These calculated values have been blurred a little, so none is exact

A complex of a vacancy on the O sublattice and a F-on-O substitution (VO–FO) in monoclinic HfO2 (P21/c, #14) was studied in approximate HSE06, where its pairing energy for neutral defects (positive if bound) equals 0.46 eV.